Estimated by a model fitted to DFT

Task: estimate the ML-predicted HSE06 result for indium on the hafnium site next to interstitial beryllium in polar orthorhombic HfO2.
Answer: binding energy for E_F pinned at the conduction band's bottom 0.07 eV